Neural-network predictions for real and hypothetical materials (not calculations).

When GaAlTe3 (Cmc21) is calculated with ML-r2SCAN+rVV10, the estimated energy band gap is 0.94 eV.
When IrLa$_2$Ba (R$\bar{3}$m) is calculated with ML-r²SCAN, the estimated energy band gap is 0.00 eV.
When Fe$_{13}$Cr$_2$Zn$_9$Hf$_8$ (P4/nmm) is calculated with ML-r²SCAN, the estimated energy band gap is 0.00 eV.
We ran ML-r2SCAN+U on Ti3SiGe2B2CO18 (P-421m) and found that its estimated energy band gap is 2.68 eV.
When ZnNi$_6$Sn$_8$SbRh$_4$ (Cm) is calculated with ML-r²SCAN, the estimated energy band gap is 0.00 eV.
We ran ML-r²SCAN on Ga$_2$Pt$_5$Sc (I4/mmm) and found that its estimated energy band gap is 0.00 eV.
When Au$_{31}$NaS$_{16}$ (R$\bar{3}$m) is calculated with ML-B3LYP, the estimated energy band gap is 3.08 eV.
When Li2Se (I4/m) is calculated with ML-r²SCAN, the estimated energy band gap is 3.58 eV.
When Al3SrSe2 (Immm) is calculated with ML-r²SCAN, the estimated energy band gap is 0.00 eV.
We ran ML-r2SCAN+U on In$_2$SiF$_8$ (C2/m) and found that its estimated energy band gap is 2.64 eV.
When MoCa$_2$O$_5$ (C2/c) is calculated with ML-r²SCAN, the estimated energy band gap is 2.52 eV.
When BiSbO$_3$ (P2$_1$/c) is calculated with ML-r2SCAN+rVV10, the estimated energy band gap is 2.76 eV.